In3Al3SiS8 (space group P-1) | ML-HSE06 hybrid DFT | estimated E_gap 1.71 eV
BeSiP2 (space group Pmc2_1, No. 26) | ML-HSE06 hybrid DFT | estimated E_gap 1.55 eV
ZnHg2O2 (space group R-3m, No. 166) | ML-HSE06 hybrid DFT | estimated E_gap 0.76 eV
CoRhTe4 (space group P2/m, No. 10) | ML-HSE06 hybrid DFT | estimated E_gap 0.00 eV
Sc8Mn4H21 (space group R-3m, No. 166) | ML-HSE06 hybrid DFT | estimated E_gap 0.00 eV
YbScTe3 (space group Cmcm, No. 63) | ML-HSE06 hybrid DFT | estimated E_gap 0.00 eV
La2Rh2Sn (space group C2/c, No. 15) | ML-HSE06 hybrid DFT | estimated E_gap 0.00 eV
Cd2AsI (space group I-42d, No. 122) | ML-HSE06+D3 | estimated E_gap 1.51 eV
La2Bi2OS4F (space group P-3m1, No. 164) | ML-HSE06 hybrid DFT | estimated E_gap 0.00 eV
Mn3SiO4F2 (space group Pnma, No. 62) | ML-HSE06 hybrid DFT | estimated E_gap 3.97 eV
LiYbZnF6 (space group P-1, No. 2) | ML-HSE06 hybrid DFT | estimated E_gap 5.96 eV
Ca2CoInO5 (space group P1, No. 1) | ML-HSE06 hybrid DFT | estimated E_gap 2.65 eV
GeOS (space group P-4, No. 81) | ML-HSE06 hybrid DFT | estimated E_gap 3.88 eV
Be2TaNbS4 (space group P-6m2) | ML-HSE06 hybrid DFT | estimated E_gap 0.84 eV
Ca24MoGe5O36 (space group P-3, No. 147) | ML-HSE06 hybrid DFT | estimated E_gap 2.18 eV
VCrNi2As2O10 (space group C2/c, No. 15) | ML-HSE06 hybrid DFT | estimated E_gap 3.02 eV
BaBe3Cd12Te16 (space group I-43m, No. 217) | ML-HSEsol | estimated E_gap 1.88 eV
CaZn7Se6S2 (space group F-43m, No. 216) | ML-GW (G₀W₀@r²SCAN) | estimated E_gap 2.86 eV
ZnGa2SiAsP3 (space group Cmc2_1, No. 36) | ML-DD-RSH-CAM with spin-orbit coupling | estimated E_gap 1.95 eV
Pb7Mn2Si6O21 (space group R-3, No. 148) | ML-HSE06 hybrid DFT | estimated E_gap 3.79 eV
Fe4Pa2O9 (space group P-1, No. 2) | ML-HSE06 hybrid DFT | estimated E_gap 2.30 eV
Ac4As3S (space group Cmmm) | ML-HSE06 hybrid DFT | estimated E_gap 0.00 eV
SrSnTe2 (space group R-3m, No. 166) | ML-DD-r²SCANH with spin-orbit coupling | estimated E_gap 1.56 eV
NiZrTe2 (space group Cmce, No. 64) | ML-HSE06 hybrid DFT | estimated E_gap 0.00 eV
LaRhPtAl2 (space group P4/nmm, No. 129) | ML-HSE06 hybrid DFT | estimated E_gap 0.00 eV
SrB5S7H3 (space group Cmc21) | ML-HSE06 hybrid DFT | estimated E_gap 4.18 eV
LiV4Sn5Te12 (space group Cmce, No. 64) | ML-HSE06 hybrid DFT | estimated E_gap 0.08 eV
Rb2BaPb2WO9 (space group P-3c1, No. 165) | ML-HSE06 hybrid DFT | estimated E_gap 1.95 eV
SmHfTaO6 (space group P-31c, No. 163) | ML-HSE06 hybrid DFT (remark: 4f levels left out) | estimated E_gap 6.01 eV
SrZnHf2N4 (space group P21/c) | ML-DD-r²SCANH | estimated E_gap 2.26 eV
LuSbSe3 (space group C2/c, No. 15) | ML-DD-r²SCANH with spin-orbit coupling | estimated E_gap 1.71 eV
Mg2Al2Sn (space group Immm, No. 71) | ML-HSE06 hybrid DFT | estimated E_gap 0.00 eV